Estimated by a model fitted to DFT

Compound, Functional, Remark, Work of separation [J/m²]
cubic LaH2 (111) with a cubic ZrC (100) overlayer, estimated r2SCAN+rVV10, -, 1.9
AgMg(110) on IrSi(011) (MnP structure), estimated r2SCAN+rVV10, "this method has passed no lab check, and failed one on pairs that react", 2.5
trigonal SrZn2P2 (10-11) with an orthorhombic MoP2 (010) overlayer, estimated r2SCAN+rVV10, this method failed a lab check: work of separation, 0.8
trigonal SrGeTeO6 (11-20) with a monoclinic SrAl4O7 (100) overlayer, estimated r2SCAN+rVV10, -, 1.7
Fm-3m La(111) on Pm-3m YZn(111), estimated r2SCAN+rVV10, -, 2
cubic Ca3BiN (100) with a rock-salt TbTe (100) overlayer, estimated r2SCAN+rVV10, this method failed a lab check: work of separation, 0.9
Cmcm V2B3(010) on P-6m2 WC(11-20), estimated r2SCAN+rVV10, -, 5.6
rhombohedral La4Ti3O12 (0001) with a hexagonal NbN (10-10) overlayer, estimated r2SCAN+rVV10, this method failed a lab check: work of separation, 0.8